{"formula": "ScCu2AuGa2", "sg": "P-3m1", "xc": "ML-r2SCAN", "average acoustic velocity [km s⁻¹]": 2.46}
{"formula": "Nb2Cu3SnPdRh9", "sg": "P4/mmm", "xc": "ML-r2SCAN", "volume scaling exponent of the magnetic moment": 5.32}
{"formula": "La2Ni4SiIr", "sg": "P-3m1", "xc": "ML-r2SCAN", "Young's modulus of elasticity [GPa]": 101}
{"formula": "CsNp(MnO4)2", "sg": "P21/c", "xc": "ML-r2SCAN", "universal anisotropy factor A_U": 2.49}